monoclinic SmBe₃TlF₁₀ (C2/m); ML-r²SCAN; effective mass of holes: 8.4 mₑ
trigonal AgCoRuF₆ (P31m); ML-r²SCAN+U; effective mass of holes: 11.8 mₑ
tetragonal ZnGaAlSe₄ (I4̄); ML-r²SCAN+rVV10; effective mass of holes: 0.88 mₑ
monoclinic BaZnCaO₂Br₂ (Cm); ML-r²SCAN+rVV10; effective mass of holes: 2.53 mₑ
trigonal LiCaAlH₆ (P321); ML-r²SCAN; effective mass of holes: 1.25 mₑ
orthorhombic Ge₅I₆Cl₄ (Pmc2₁); ML-r²SCAN+rVV10; effective mass of holes: 1.53 mₑ
monoclinic C₆H₄ClIO₂S (P2₁/c); ML-r²SCAN+rVV10; effective mass of holes: 5.0 mₑ
triclinic Co₂As₃O₁₀ (P1̄); ML-r²SCAN+U; effective mass of holes: 15.1 mₑ
hexagonal Y₇ErSc₈O₂₄ (P6₃/mmc); ML-r²SCAN; effective mass of holes: 1.87 mₑ
orthorhombic MgAg₂SiSe₄ (I222); ML-r²SCAN+rVV10; effective mass of holes: 0.58 mₑ
cubic Na₁₀Be₄Si₄O₁₇ (P4̄3m); ML-r²SCAN; effective mass of holes: 9.0 mₑ
tetragonal Ba₂MgBe₃As₄O₁₆ (P4̄m2); ML-r²SCAN; effective mass of holes: 5.9 mₑ
monoclinic Fe₆Co₄Bi₂TeO₁₈ (C2/c); ML-r²SCAN+U; effective mass of holes: 6.6 mₑ
monoclinic LaNaTe₂ (P2/m); ML-r²SCAN+rVV10; effective mass of holes: 0.93 mₑ
orthorhombic NaAgPbBr₄ (Imma); ML-r²SCAN+rVV10; effective mass of holes: 1.71 mₑ
orthorhombic C₈H₁₈BrLiN₂O₄ (Fdd2); ML-r²SCAN+rVV10; effective mass of holes: 14.2 mₑ
Ac4I3Br9 (P21); ML-r²SCAN+rVV10; effective mass of holes: 3.5 mₑ
monoclinic La₂ZnNiO₆ (C2/m); ML-r²SCAN+U; effective mass of holes: 1.41 mₑ
cubic Na₆CdF₈ (Fm3̄m); ML-r²SCAN; effective mass of holes: 8.5 mₑ
orthorhombic Ho₃O₄Cl (Cmcm); ML-r²SCAN+rVV10; effective mass of holes: 2.28 mₑ
triclinic Tl₂CdReCl₈ (P1̄); ML-r²SCAN+rVV10; effective mass of holes: 4.8 mₑ
monoclinic Ra₂Ag₄WO₇ (C2/c); ML-r²SCAN+rVV10; effective mass of holes: 1.52 mₑ
orthorhombic Ca₂HgZnSe₄ (Pna2₁); ML-r²SCAN+rVV10, without spin-orbit coupling, averaged at 300 K, over all directions; mean hole effective mass mh*: 1.85 mₑ
monoclinic MnGe(VO₄)₂ (C2/m); ML-r²SCAN; effective mass of holes: 6.3 mₑ